# A fitted model's guesses for possibly hypothetical materials

Task: estimate the ML-r2SCAN+U+rVV10 result for Cl₂Fe₅O₁₈Te₆ in P1.
Answer: vibrational Helmholtz free energy at 100 K 57.9 meV atom⁻¹

Q: What does ML-r2SCAN give for Co₃Mn₃S₂Si₁₆Th₉ in I4/mmm?
A: The vibrational Helmholtz free energy at 100 K is 36.4 meV atom⁻¹.

Task: estimate the ML-r2SCAN result for Nb₃Sb₂Te₅ in I-43m.
Answer: vibrational Helmholtz free energy at 100 K 24.4 meV atom⁻¹

Q: What does ML-r2SCAN give for Li3Hg3Sn in Cmmm?
A: The vibrational Helmholtz free energy at 100 K is 15.6 meV atom⁻¹.

Q: What does ML-r2SCAN give for Ba₂NdO₈Zn₄ in Cmmm?
A: The vibrational Helmholtz free energy at 100 K is 45.7 meV atom⁻¹.

Q: What does ML-r2SCAN+U+rVV10 give for Mn₅O₁₂Sn in C2/m?
A: The vibrational Helmholtz free energy at 100 K is 78.9 meV atom⁻¹.

Task: estimate the ML-r2SCAN+rVV10 result for AsHgSbSn in Cc.
Answer: vibrational Helmholtz free energy at 100 K 11.0 meV atom⁻¹

Task: estimate the ML-r2SCAN+rVV10 result for AsSbSnZn in Cc.
Answer: vibrational Helmholtz free energy at 100 K 19.7 meV atom⁻¹

Q: What does ML-r2SCAN+rVV10 give for Cs₃O₄P in P2₁/c?
A: The vibrational Helmholtz free energy at 100 K is 52.4 meV atom⁻¹.

Q: What does ML-r2SCAN+U give for BaMgO₆Ru in P312?
A: The vibrational Helmholtz free energy at 100 K is 63.5 meV atom⁻¹.

Q: What does ML-r2SCAN give for GaLi₅O₄ in P4₁22?
A: The vibrational Helmholtz free energy at 100 K is 78.0 meV atom⁻¹.

Q: What does ML-r2SCAN+U give for Na₇Ni₂O₉Rb₇ in P-3?
A: The vibrational Helmholtz free energy at 100 K is 33.7 meV atom⁻¹.

Q: What does ML-r2SCAN+rVV10 give for C₆H₈MnSe₄ in C2/c?
A: The vibrational Helmholtz free energy at 100 K is 179.6 meV atom⁻¹.

Q: What does ML-r2SCAN+rVV10 give for NpRb₂S₄ in I4/mmm?
A: The vibrational Helmholtz free energy at 100 K is 19.4 meV atom⁻¹.

Q: What does ML-r2SCAN give for Cr₃Ge₂Zr in P6₃/mmc?
A: The vibrational Helmholtz free energy at 100 K is 30.3 meV atom⁻¹.

Task: estimate the ML-r2SCAN result for CuTeY₂ in Cmcm.
Answer: vibrational Helmholtz free energy at 100 K 16.1 meV atom⁻¹

Task: estimate the ML-r2SCAN result for Mn₉Sc₆Si₇Zr₂ in P6/mmm.
Answer: vibrational Helmholtz free energy at 100 K 38.8 meV atom⁻¹

Task: estimate the ML-r2SCAN result for Y2NBr3 in C2/m.
Answer: vibrational Helmholtz free energy at 100 K 30.3 meV atom⁻¹

Task: estimate the ML-r2SCAN result for Cu₂O₅W in C2/m.
Answer: vibrational Helmholtz free energy at 100 K 62.6 meV atom⁻¹

Q: What does ML-r2SCAN give for F₁₁LaZr₂ in Ibam?
A: The vibrational Helmholtz free energy at 100 K is 46.8 meV atom⁻¹.

Task: estimate the ML-r2SCAN+rVV10 result for AlS₃Si in R-3.
Answer: vibrational Helmholtz free energy at 100 K 53.7 meV atom⁻¹

Q: What does ML-r2SCAN give for AlSb in P6₃/mmc?
A: The vibrational Helmholtz free energy at 100 K is 22.9 meV atom⁻¹.

Task: estimate the ML-r2SCAN result for AlAs₈Ga₇ in F-43m.
Answer: vibrational Helmholtz free energy at 100 K 31.1 meV atom⁻¹

Task: estimate the ML-r2SCAN result for K₂PrS₄Sb in C2.
Answer: vibrational Helmholtz free energy at 100 K 23.2 meV atom⁻¹

Q: What does ML-r2SCAN give for beta-NaFeO2-type MgN₂Sn?
A: The vibrational Helmholtz free energy at 100 K is 72.1 meV atom⁻¹.

Task: estimate the ML-r2SCAN result for Ba₃Ca₃Cu₂S₁₆Si₂Sn₂ in R-3.
Answer: vibrational Helmholtz free energy at 100 K 33.4 meV atom⁻¹

Q: What does ML-r2SCAN give for Au₆B₈LuO₂₄Y in C2?
A: The vibrational Helmholtz free energy at 100 K is 96.7 meV atom⁻¹.

Task: estimate the ML-r2SCAN+rVV10 result for Lu₂Sn₂Te₅ in P-3m1.
Answer: vibrational Helmholtz free energy at 100 K 6.4 meV atom⁻¹

Q: What does ML-r2SCAN+U give for O₉Sn₄V₂ in P-3c1?
A: The vibrational Helmholtz free energy at 100 K is 57.1 meV atom⁻¹.

Q: What does ML-r2SCAN give for Hf2(CN2)F6 in P21?
A: The vibrational Helmholtz free energy at 100 K is 71.2 meV atom⁻¹.

Q: What does ML-r2SCAN+U give for BO₃V in Pnma?
A: The vibrational Helmholtz free energy at 100 K is 102.2 meV atom⁻¹.

Q: What does ML-r2SCAN give for CuNiO₈Se₂ in Cm?
A: The vibrational Helmholtz free energy at 100 K is 70.8 meV atom⁻¹.